Estimates from a network trained on simulations for possibly hypothetical materials (not first-principles results):

[ML-r2SCAN] amorphous Sb oxynitride with 32% N (remark: a learned potential made the glass): energy of formation = -1.17 eV atom⁻¹
[ML-r²SCAN+rVV10] SrCaLa4Sb4 [I4/mmm]: ΔE_f = -1.26 eV atom⁻¹
[ML-r²SCAN with HSE06 band edges] ZrNi–3C-SiC(110) interface (remark: this method failed a lab check): Schottky barrier Φ_n = 0.56 eV
[ML-r²SCAN+rVV10] amorphous Zn39Ge23Si23Se15 (remark: a learned potential made the glass): formation energy E_f = -0.02 eV atom⁻¹
[ML-r²SCAN+rVV10] Y4SbAs2Te [P2/m]: bulk modulus B_0 = 75 GPa
[ML-r2SCAN] amorphous Se56Nb21Sb14As9 (remark: a learned potential made the glass): ε_s = 19.4
[ML-r²SCAN with HSE06 band edges] Ge3N4 [Fd-3m], Al on Ge's site (remark: further charges may be stable): (-1/0) acceptor level above the valence band = 0.36 eV
[ML-r2SCAN] Ba2Ti3Mn2N8O (0001) [R-3m, No. 166]: electron work function = 1.91 eV
[ML-r2SCAN] Ba2LaYRh4 [Pmm2, No. 25]: predicted band gap E_g = 0.00 eV
[ML-r2SCAN] Hf4TiIn3 (105) [P4/mmm, No. 123]: electron work function = 4.28 eV
[ML-r²SCAN+rVV10 with HSE06 band edges] monolayer SnSe on a Ga(010) electrode (remark: this method failed a lab check): Schottky barrier Φ_n = 0.71 eV
[ML-r²SCAN with hybrid band edges] amorphous Al2Si2O7/AlGaAs2 stack (remark: a learned potential made the glass; this method failed a lab check): ΔE_c (Al2Si2O7 relative to AlGaAs2) = 2.29 eV
[ML-r2SCAN] Ca6Tm5ZnGa3Pd2 (201) [C2/m, No. 12]: electron work function = 2.91 eV
[an ML model of a dielectric-dependent hybrid + SOC] PbHfxSn1−xO3 (x = 0.25)/KTaO3 heterojunction on Sr0.5Ca0.5Zr0.75Ti0.25O3(001) (remark: this method failed a lab check): barrier height for electrons going from PbHf0.25Sn0.75O3 to KTaO3 = -0.25 eV
[ML-RPBE] Ba4Tl4InGa3Ni2Pd6 [Cm], (201) surface: *CO adsorption energy ΔE from RPBE = -1.33 eV
[ML-r²SCAN, from the Fermi surface] Ba16Hf6Ga2Co9Ag4 [Cmce]: average plasma frequency = 1.30 eV